Surrogate-model predictions for materials that may not exist (not first-principles results):

Al(110)/SnS monolayer contact / ML-r2SCAN+rVV10 / unrelaxed work of separation: 0.94 J/m²
Fe(110)/MoSSe monolayer (Se side down) contact / ML-r2SCAN+rVV10 / unrelaxed work of separation: 1.38 J/m²
Pb(100)/SnSe₂ monolayer contact / ML-r2SCAN+rVV10 / unrelaxed work of separation: 0.65 J/m²
VS₂/ZrS₃ monolayer contact / ML-r2SCAN+rVV10 / unrelaxed work of separation: 0.29 J/m²